# Learned estimates of DFT results

Calculations on cubic niobium nitride (100) on rubidium telluride (111), fit 2 with ML-r2SCAN+rVV10 with HSE06 band edges (remark: this method failed a lab check) yield an electron barrier of 0.48 eV.
Calculations on CoGa3(001) on calcium hydride iodide (001) with ML-r2SCAN+rVV10 with HSE06 band edges (remark: this method failed a lab check) yield an electron barrier of 1.19 eV.
Calculations on SrMg(110) on IGZO(11-20) with ML-r2SCAN+rVV10 with HSE06 band edges (remark: this method failed a lab check) yield an electron barrier of -0.22 eV.
With ML-r2SCAN+rVV10 with HSE06 band edges, we obtain for Pm-3m YbPd(111) on F-43m CuI(110) (remark: this method failed a lab check) an electron barrier of 1.30 eV.
Calculations on actinium(100) on silica(100) (I-42d) with ML-r2SCAN+rVV10 with HSE06 band edges (remark: this method failed a lab check) yield an electron barrier of 1.75 eV.
Calculations on YGa2(10-11) on gallium antimonide (100) with ML-r2SCAN+rVV10 with HSE06 band edges (remark: this method failed a lab check) yield an electron barrier of 0.56 eV.
Calculations on R32 Ni3S2(01-12) on Fm-3m LaP(100) with ML-r2SCAN+rVV10 with HSE06 band edges (remark: this method failed a lab check) yield an electron barrier of -0.26 eV.
With ML-r2SCAN+rVV10 with HSE06 band edges, we obtain for palladium(111) on Ba3As2O8(0001) (remark: this method failed a lab check) an electron barrier of 3.45 eV.
With ML-r2SCAN+rVV10 with HSE06 band edges, we obtain for Ti6O(10-10) on strontium oxide (100) (remark: this method failed a lab check) an electron barrier of 0.33 eV.
Calculations on Pm-3m AuZn(110) on Pnma Sr3SiO(010) with ML-r2SCAN+rVV10 with HSE06 band edges (remark: this method failed a lab check) yield an electron barrier of 0.86 eV.
With ML-r2SCAN+rVV10 with HSE06 band edges, we obtain for TmAu(100) on gallium phosphide (110) (remark: this method failed a lab check; 4f levels left out) an electron barrier of 1.15 eV.
With ML-r2SCAN+rVV10 with HSE06 band edges, we obtain for niobium diantimonide (20-1) on Sb2AsS2(20-1) (remark: this method failed a lab check) an electron barrier of 0.61 eV.
Calculations on dititanium carbide (100) on platinum(II) sulfide (101) with ML-r2SCAN+rVV10 with HSE06 band edges (remark: this method failed a lab check) yield an electron barrier of 0.69 eV.
Calculations on titanium nitride (100) on ScPtSb(110) with ML-r2SCAN+rVV10 with HSE06 band edges (remark: this method failed a lab check) yield an electron barrier of 0.94 eV.
Calculations on ruthenium dioxide (101) on tetragonal silicon disulfide (100) with ML-r2SCAN+rVV10 with HSE06 band edges (remark: this method failed a lab check) yield an electron barrier of 2.33 eV.
With ML-r2SCAN+rVV10 with HSE06 band edges, we obtain for platinum digermanide (101) on GeAsSe(001), fit 2 (remark: this method failed a lab check) an electron barrier of 0.81 eV.
Calculations on P6/mmm ScB2(11-20) on Fm-3m Tl2PtCl6(110) with ML-r2SCAN+rVV10 with HSE06 band edges (remark: this method failed a lab check) yield an electron barrier of 0.30 eV.
With ML-r2SCAN+rVV10 with HSE06 band edges, we obtain for I41/amd YSi2(001) on F-43m Li2AgSb(110) (remark: this method failed a lab check) an electron barrier of 0.91 eV.
With ML-r2SCAN+rVV10 with HSE06 band edges, we obtain for gold(110) on scandium aluminate (110) (remark: this method failed a lab check) an electron barrier of 3.40 eV.
With ML-r2SCAN+rVV10 with HSE06 band edges, we obtain for gold(100) on chromium disilicide (10-10) (remark: this method failed a lab check) an electron barrier of 1.14 eV.
Calculations on VTc(100) on Cu2ZnSiTe4(001) with ML-r2SCAN+rVV10 with HSE06 band edges (remark: this method failed a lab check) yield an electron barrier of 0.61 eV.
With ML-r2SCAN+rVV10 with HSE06 band edges, we obtain for Pnnm CuSe2(010) on I-42d AgGaSe2(101), fit 2 (remark: this method failed a lab check) an electron barrier of 0.77 eV.
With ML-r2SCAN+rVV10 with HSE06 band edges, we obtain for P-6m2 NbN(10-10) on P42/mnm SnO2(101) (remark: this method failed a lab check) an electron barrier of 0.16 eV.
With ML-r2SCAN+rVV10 with HSE06 band edges, we obtain for P4/mmm FeNi(100) on Pbcn CaB2O4(001) (remark: this method failed a lab check) an electron barrier of 2.59 eV.